Estimates from a network trained on simulations for real and hypothetical materials (not simulated directly):

formula & symmetry & system & functional & remark & result \\
\hline
Mg$_{8}$PtSi$_{2}$ & #12 & single Pt ↔ Mg site swap, charge: 0 & ML-r2SCAN & - & formation energy of a close antisite pair 1.67 eV \\
Al$_{17}$Cr$_{2}$Ni$_{6}$Pt$_{12}$ & #63 & - & ML-r2SCAN & - & average linear thermal expansion coefficient at room temperature 10.3 10⁻⁶/K \\
CdV$_{2}$O$_{6}$ (cadmium metavanadate) & #12 & - & ML-HSEsol & - & predicted VBM–CBM gap 3.72 eV \\
lithium aluminum selenide & No. 33 & - & ML-r2SCAN & - & isotopically pure average lattice thermal conductivity at room temperature (r2SCAN, BTE) 9.5 W m-1 K-1 \\
BeAl$_{2}$Te$_{4}$ & #166 & (0001) facet & ML-r²SCAN+rVV10 & - & specific surface energy 0.10 J m⁻² \\
InAs0.3125P0.6875/Al0.5625Ga0.4375As on GaAs(001) & - & - & ML-HSE06+SOC & this method failed a lab check & valence band discontinuity ΔE$_{v}$ (positive if higher in the first layer) 0.25 eV \\
amorphous Si-Sb-Se-S (27 at.% Sb, 24 at.% Se and 3 at.% S, balance Si) & - & - & ML-r²SCAN+rVV10 & a learned potential made the glass & density ρ 4.10 g cm⁻³ \\
Ta$_{2}$WSi$_{2}$N$_{6}$ & #63 & - & ML-r2SCAN & - & E$_{f}$ -1.01 eV atom⁻¹ \\
AlTaO$_{4}$(001)/CaCN$_{2}$(01$\bar{1}$2) & - & - & ML-r²SCAN+rVV10 & this method failed a lab check & ideal work of separation (W$_{sep}$) 1.11 J m⁻² \\
NaLi2Zn3Bi3S3O18 & Pm & - & ML-r2SCAN & - & predicted VBM–CBM gap 3.67 eV \\
Y$_{16}$VMo$_{15}$O$_{48}$ & #2 & - & ML-r²SCAN+U & - & average electron effective mass 11.6 m₀ \\
Ir4SnBi & Pmn21 & - & ML-r²SCAN+rVV10 & - & bulk modulus 182 GPa \\
TmIn$_{3}$(111) contact on hexagonal MoTe$_{2}$(0001) & - & - & ML-r²SCAN+rVV10 with HSE06 band edges & this method failed a lab check; 4f levels left out & n-type SBH 0.27 eV \\
Cu$_{2}$Sc$_{6}$Ni & #12 & - & ML-r2SCAN & - & predicted VBM–CBM gap 0.00 eV \\
FrGa$_{2}$CuS$_{4}$ & #63 & - & ML-r²SCAN+rVV10 & - & average electron effective mass 0.31 m₀ \\
amorphous Se-S-Ca (10 at.% S and 9 at.% Ca, balance Se) & - & - & ML-r²SCAN+rVV10 & a learned potential made the glass & formation energy E$_{f}$ -0.10 eV atom⁻¹ \\
Sr$_{2}$TiO$_{4}$(001)/LuNiSb(110) & - & - & ML-r²SCAN+rVV10 with HSE06 band edges & - & valence band discontinuity ΔE$_{v}$ (positive if higher in the film) -3.54 eV \\
Mg$_{2}$ThSi$_{8}$O$_{20}$ & #97 & - & ML-r2SCAN & - & total (electronic + ionic) dielectric constant 5.88 \\
GaSn3As5Se3 & P21/m & at 300 K & ML-r²SCAN+rVV10 & - & isotopically pure κ$_{ph}$ 1.65 W m-1 K-1 \\
K6MnSe4 & P63mc & - & ML-HSE06 & - & predicted VBM–CBM gap 2.53 eV \\
4H-SiC covered by Al$_{0.8}$Dy$_{0.2}$O$_{1.5}$ & - & - & ML-r²SCAN with hybrid band edges & a learned potential made the glass; this method failed a lab check; 4f levels left out & conduction band discontinuity ΔE$_{c}$ (positive if higher in the insulator) 0.91 eV \\
La$_{2}$Mn$_{4}$Al$_{21}$Ga$_{2}$Cu$_{2}$ & #65 & - & ML-r2SCAN & - & ω$_{p}$ 2.49 eV \\
Ru2CrPb & Fm-3m & - & ML-r2SCAN & - & ω$_{p}$ 1.62 eV \\
Co$_{7}$Ni & #225 & (110) facet & ML-r2SCAN & - & electron work function 4.49 eV \\